# ML estimates for materials that may not exist (not calculations)

ML-r2SCAN predicts that CuInSn4 (C2/c) has a 400–700 nm absorption cross section per volume of a sphere in water in the small-particle limit of 6.7 μm²/μm³.